Machine-learning estimates, not calculations

Within ML-predicted hybrid DFT (HSE06), As on O's site next to C on O's site in beta-Ga2O3 (C2/m) is found to have an E_b for Fermi level at the host's own trapped hole's level (isolated defects minus complex) of -3.8 eV.